Estimates for ideal, clean interfaces

ML-predicted r2SCAN+rVV10 predicts that a film of tetragonal barium titanate (100) on trigonal lanthanum oxysulfide (01-11) has a W_sep of 1.51 J/m².

ML-predicted r2SCAN+rVV10 predicts that R32 Ni3S2(10-11) on P4/nmm PaAs2(001) has a W_sep of 1.94 J/m².